* GaAs$_{0.4375}$Sb$_{0.5625}$/In$_{0.5625}$Ga$_{0.4375}$As heterojunction, strained to InP (110): ML-HSE06 with spin–orbit coupling (remark: this method failed a lab check) electron barrier from the first layer into the second -0.5 eV
* AlAs$_{0.75}$Sb$_{0.25}$/Al$_{0.625}$Ga$_{0.375}$Sb heterojunction, strained to InP (001): ML-HSE06 with spin–orbit coupling (remark: this method failed a lab check) electron barrier from the first layer into the second 0.2 eV
* In0.125Al0.5625Ga0.3125N/In0.1875Al0.8125N on ZnO(10−10): ML-HSE06 with spin–orbit coupling (remark: this method failed a lab check) electron barrier from the first layer into the second 0.1 eV
* AlSb/Sn heterojunction, strained to InAs$_{0.5625}$P$_{0.4375}$ (110): ML-HSE06 with spin–orbit coupling (remark: this method failed a lab check) electron barrier from the first layer into the second -0.3 eV
* AlSb/InP heterojunction, strained to Si$_{0.6875}$Ge$_{0.3125}$ (001): ML-HSE06 with spin–orbit coupling (remark: this method failed a lab check) electron barrier from the first layer into the second 0.0 eV
* CdSe0.0625Te0.9375/Zn0.4375Cd0.5625Te on Cd0.5Mg0.5Te(001): ML-HSE06 with spin–orbit coupling (remark: this method failed a lab check) electron barrier from the first layer into the second 0.2 eV
* In$_{0.1875}$Al$_{0.6875}$Ga$_{0.125}$As/In$_{0.3125}$Ga$_{0.6875}$P heterojunction, strained to Al$_{0.625}$Ga$_{0.375}$P (110): ML-HSE06 with spin–orbit coupling (remark: this method failed a lab check) electron barrier from the first layer into the second 0.4 eV
* Al$_{0.625}$Ga$_{0.375}$As/In$_{0.625}$Ga$_{0.375}$P heterojunction, strained to In$_{0.0625}$Ga$_{0.9375}$As (001): ML-HSE06 with spin–orbit coupling (remark: this method failed a lab check) electron barrier from the first layer into the second -0.3 eV
* In$_{0.875}$Al$_{0.125}$As$_{0.1875}$P$_{0.8125}$/In$_{0.875}$Al$_{0.125}$P heterojunction, strained to InP (110): ML-HSE06 with spin–orbit coupling (remark: this method failed a lab check) electron barrier from the first layer into the second 0.1 eV
* Al$_{0.25}$Ga$_{0.75}$Sb/In$_{0.125}$Al$_{0.875}$Sb heterojunction, strained to InP (001): ML-HSE06 with spin–orbit coupling (remark: this method failed a lab check) electron barrier from the first layer into the second -0.1 eV
* Zn$_{0.3125}$Cd$_{0.6875}$Te/MgTe heterojunction, strained to CdTe (001): ML-HSE06 with spin–orbit coupling (remark: this method failed a lab check) electron barrier from the first layer into the second 0.9 eV
* AlSb/In0.3125Al0.25Ga0.4375N on In0.1875Ga0.8125N(0001): ML-HSE06 with spin–orbit coupling (remark: this method failed a lab check) electron barrier from the first layer into the second -0.4 eV
* Al0.1875Ga0.8125Sb/InP on Al0.8125Ga0.1875Sb(001): ML-HSE06 with spin–orbit coupling (remark: this method failed a lab check) electron barrier from the first layer into the second -0.6 eV
* In$_{0.875}$Al$_{0.125}$P$_{0.625}$Sb$_{0.375}$/GaAs$_{0.125}$Sb$_{0.875}$ heterojunction, strained to GaSb (110): ML-HSE06 with spin–orbit coupling (remark: this method failed a lab check) electron barrier from the first layer into the second 0.2 eV
* In$_{0.3125}$Ga$_{0.6875}$As$_{0.0625}$P$_{0.9375}$/Al$_{0.6875}$Ga$_{0.3125}$As$_{0.25}$P$_{0.75}$ heterojunction, strained to GaAs (001): ML-HSE06 with spin–orbit coupling (remark: this method failed a lab check) electron barrier from the first layer into the second -0.3 eV
* Al$_{0.125}$Ga$_{0.875}$As$_{0.875}$P$_{0.125}$/AlAs$_{0.4375}$P$_{0.5625}$ heterojunction, strained to GaAs (001): ML-HSE06 with spin–orbit coupling (remark: this method failed a lab check) electron barrier from the first layer into the second -0.3 eV
* Zn$_{0.3125}$Cd$_{0.6875}$Se/InP heterojunction, strained to InP (001): ML-HSE06 with spin–orbit coupling (remark: this method failed a lab check) electron barrier from the first layer into the second 0.2 eV
* In0.3125Al0.6875As0.375Sb0.625/In0.25Al0.1875Ga0.5625Sb on GaSb(110): ML-HSE06 with spin–orbit coupling (remark: this method failed a lab check) electron barrier from the first layer into the second -0.1 eV
* Al$_{0.25}$Ga$_{0.75}$N/In$_{0.25}$Al$_{0.375}$Ga$_{0.375}$N heterojunction, strained to GaN (0001): ML-HSE06 with spin–orbit coupling (remark: this method failed a lab check) electron barrier from the first layer into the second -0.5 eV
* Al$_{0.5625}$Ga$_{0.4375}$As$_{0.4375}$Sb$_{0.5625}$/InP$_{0.6875}$Sb$_{0.3125}$ heterojunction, strained to InAs (110): ML-HSE06 with spin–orbit coupling (remark: this method failed a lab check) electron barrier from the first layer into the second -0.6 eV
* Si$_{0.34375}$Ge$_{0.65625}$/Si heterojunction, strained to Si$_{0.75}$Ge$_{0.25}$ (001): ML-HSE06 with spin–orbit coupling (remark: this method failed a lab check) electron barrier from the first layer into the second -0.4 eV
* Zn$_{0.0625}$Cd$_{0.9375}$Te/Hg$_{0.125}$Cd$_{0.875}$Te heterojunction, strained to CdTe (001): ML-HSE06 with spin–orbit coupling (remark: this method failed a lab check) electron barrier from the first layer into the second -0.2 eV
* Al$_{0.625}$Ga$_{0.375}$As$_{0.9375}$Sb$_{0.0625}$/Si$_{0.46875}$Ge$_{0.53125}$ heterojunction, strained to In$_{0.1875}$Al$_{0.125}$Ga$_{0.6875}$As (110): ML-HSE06 with spin–orbit coupling (remark: this method failed a lab check) electron barrier from the first layer into the second -0.5 eV
* In$_{0.875}$Ga$_{0.125}$As$_{0.875}$P$_{0.125}$/In$_{0.3125}$Al$_{0.6875}$As$_{0.75}$P$_{0.25}$ heterojunction, strained to InP (001): ML-HSE06 with spin–orbit coupling (remark: this method failed a lab check) electron barrier from the first layer into the second 0.9 eV
* In$_{0.6875}$Ga$_{0.3125}$As/In$_{0.75}$Al$_{0.25}$As$_{0.5}$P$_{0.5}$ heterojunction, strained to ZnSe (001): ML-HSE06 with spin–orbit coupling (remark: this method failed a lab check) electron barrier from the first layer into the second 0.5 eV
* Al$_{0.125}$Ga$_{0.875}$Sb/In$_{0.875}$Ga$_{0.125}$As$_{0.8125}$Sb$_{0.1875}$ heterojunction, strained to In$_{0.81}$Al$_{0.19}$As (001): ML-HSE06 with spin–orbit coupling (remark: this method failed a lab check) electron barrier from the first layer into the second -1.0 eV
* InAs$_{0.8125}$Sb$_{0.1875}$/In$_{0.6875}$Ga$_{0.3125}$As heterojunction, strained to InAs (001): ML-HSE06 with spin–orbit coupling (remark: this method failed a lab check) electron barrier from the first layer into the second 0.0 eV
* ZnTe/CdSe$_{0.75}$Te$_{0.25}$ heterojunction, strained to ZnTe (001): ML-HSE06 with spin–orbit coupling (remark: this method failed a lab check) electron barrier from the first layer into the second -1.3 eV
* In$_{0.375}$Ga$_{0.625}$As$_{0.125}$Sb$_{0.875}$/In$_{0.375}$Ga$_{0.625}$As$_{0.3125}$Sb$_{0.6875}$ heterojunction, strained to InAs (001): ML-HSE06 with spin–orbit coupling (remark: this method failed a lab check) electron barrier from the first layer into the second -0.2 eV
* Si$_{0.03125}$Ge$_{0.96875}$/ZnSe heterojunction, strained to In$_{0.175}$Ga$_{0.825}$As (001): ML-HSE06 with spin–orbit coupling (remark: this method failed a lab check) electron barrier from the first layer into the second 0.2 eV
* AlAs/In0.125Al0.875As on InP(001): ML-HSE06 with spin–orbit coupling (remark: this method failed a lab check) electron barrier from the first layer into the second 0.1 eV
* Al$_{0.875}$Ga$_{0.125}$As$_{0.0625}$Sb$_{0.9375}$/In$_{0.25}$Al$_{0.75}$As$_{0.4375}$Sb$_{0.5625}$ heterojunction, strained to ZnTe (110): ML-HSE06 with spin–orbit coupling (remark: this method failed a lab check) electron barrier from the first layer into the second -0.1 eV